Values estimated by a neural network (not simulated directly)

With ML-r2SCAN+rVV10, we obtain for amorphous Se69S26Ge5 (remark: a learned potential made the glass) a Young's modulus of 10.8 GPa.